Ca3Ru2Li2 (C2/m); ML-r2SCAN meta-GGA; density of states at the Fermi level with spin-orbit coupling: 0.497 per eV per atom
B2AsP (Pmc21); ML-r2SCAN meta-GGA; conduction-band polaron mass: 0.346 mₑ
AlVSe3S (P1), 300 K; ML-r2SCAN+rVV10; median group speed of heat-conducting phonon modes: 2.02 km s⁻¹
BaMnPO6 (P312); ML-r2SCAN+U; Debye velocity: 3.27 km s⁻¹
Ti2NiIr9 (P-1); ML-r2SCAN meta-GGA; imaginary part of the interband dielectric function at 1.25 eV: 55.3
Y3Cu2B2N3 (I4/mmm); ML-r2SCAN meta-GGA; ⟨ε2^inter⟩ (800–2500 nm): 11.4
V8Si3Te7 (Amm2); ML-r2SCAN meta-GGA; formation energy with SOC: -0.48 eV atom⁻¹
Mn6NbW (Imm2), neutral niobium monovacancy, Nb-rich; ML-r2SCAN meta-GGA; change in net magnetic moment: 1.02 μ_B
InS (R-3m); ML-HSE06 hybrid DFT; linear birefringence: 0.173
AuN2Te (P-1); ML-r2SCAN meta-GGA; sum of IR intensities: 425 km/mol
TiCd3SiGe2O10 (P1); ML-r2SCAN meta-GGA; magnetic moment per atom: 0.000 μB/atom
Ca5Hf3O12 (P-62m), 300 K; ML-r2SCAN meta-GGA; median lifetime of heat-carrying phonons: 6.5 ps